Rough figures, taken from calculations and perturbed at random.

For the MgS₀.₃₇₅Se₀.₀₆₂₅Te₀.₅₆₂₅/Zn₀.₀₆₂₅Cd₀.₉₃₇₅Se₀.₇₅Te₀.₂₅ interface on a (001) GaSb substrate, approximate HSE06 + SOC gives the band offset CBM(Zn₀.₀₆₂₅Cd₀.₉₃₇₅Se₀.₇₅Te₀.₂₅) − CBM(MgS₀.₃₇₅Se₀.₀₆₂₅Te₀.₅₆₂₅) as -1.46 eV.
As for the KTaO₃/Sr₀.₅Pb₀.₅HfO₃ interface on a (001) Sr₀.₅Pb₀.₅HfO₃ substrate (remark: this method failed a lab check: barrier for electrons), the band offset CBM(Sr₀.₅Pb₀.₅HfO₃) − CBM(KTaO₃) with approximate dielectric-dependent hybrid + SOC comes out at about 1.34 eV.
Entry for GaAs0.4375Sb0.5625/In0.6875Al0.3125As on InP(110): approximate HSE06 + SOC band offset CBM(In₀.₆₈₇₅Al₀.₃₁₂₅As) − CBM(GaAs₀.₄₃₇₅Sb₀.₅₆₂₅) = -0.30 eV.
Method: approximate dielectric-dependent hybrid + SOC; property: band offset CBM(β-Al₁.₂₅Ga₀.₇₅O₃) − CBM(β-AlIn₀.₂₅Ga₀.₇₅O₃); structure: the β-AlIn₀.₂₅Ga₀.₇₅O₃/β-(Al₀.₆₂₅Ga₀.₃₇₅)₂O₃ interface on a (010) β-Al₁.₂₅Ga₀.₇₅O₃ substrate; value: about 0.6 eV.
Based on approximate HSE06 + SOC, the band offset CBM(InP) − CBM(In₀.₇₅Al₀.₂₅As₀.₁₈₇₅P₀.₈₁₂₅) for the In₀.₇₅Al₀.₂₅As₀.₁₈₇₅P₀.₈₁₂₅/InP interface on a (001) InP substrate is estimated at -0.58 eV.
The approximate HSE06 + SOC number for the band offset CBM(InAs₀.₉₃₇₅P₀.₀₆₂₅) − CBM(In₀.₉₃₇₅Al₀.₀₆₂₅P) of In0.9375Al0.0625P/InAs0.9375P0.0625 on InP(001) is about -0.64 eV.
The approximate HSE06 + SOC band offset CBM(Al₀.₈₇₅Ga₀.₁₂₅As₀.₃₇₅Sb₀.₆₂₅) − CBM(In₀.₅Ga₀.₅As) for the InGaAs (50% In)/Al₀.₈₇₅Ga₀.₁₂₅As₀.₃₇₅Sb₀.₆₂₅ interface on a (001) InP substrate is 1.3 eV.
Result for the HgMgTe (25% Hg)/InSb interface on a (110) Hg₀.₂₅Mg₀.₇₅Te substrate (remark: this method failed a lab check: barrier for electrons), approximate HSE06 + SOC level, band offset CBM(InSb) − CBM(Hg₀.₂₅Mg₀.₇₅Te): -0.63 eV.
For the AlAs/AlGaAs (43.75% Al) interface on a (001) In₀.₁₈₇₅Al₀.₈₁₂₅As substrate, approximate HSE06 + SOC gives the band offset CBM(Al₀.₄₃₇₅Ga₀.₅₆₂₅As) − CBM(AlAs) as 0.14 eV.
For KTa0.25Nb0.75O3/LaAl0.25Sc0.75O3 on SrTiO3(001) (remark: this method failed a lab check: barrier for electrons), we find the approximate dielectric-dependent hybrid + SOC band offset CBM(LaAl₀.₂₅Sc₀.₇₅O₃) − CBM(KTa₀.₂₅Nb₀.₇₅O₃) to be 3.10 eV.
Approximate HSE06 + SOC puts the band offset CBM(InAs₀.₂₅P₀.₇₅) − CBM(In₀.₈₁₂₅Ga₀.₁₈₇₅P) for the InGaP (81.25% In)/InAsP (75% P) interface on a (001) InP substrate at -0.1 eV.
